Estimates, from a fitted model

Nb₅.₉₅Ta₀.₀₅C₅ is associated with an ML-estimated highest phonon frequency of 86 meV.
EuNbO2 is associated with an ML-estimated highest phonon frequency of 54 meV.